| Compound | Symmetry | Theory | Electronic dipole polarizability [Å³ per formula unit] |
|---|---|---|---|
| GeBPN4 | R3 | ML-DFT-HSE06 | 9.2 |
| ZnLuAlTe3S | R32 | ML-DFT-HSE06 | 32.4 |